Estimates for ideal, clean interfaces

compound; theory; remark; work of separation W_sep [J/m²]
Na(111) (Im-3m)/InSe(0001) (P-6m2); ML-predicted r²SCAN+rVV10; this method failed a lab check: work of separation; 0.58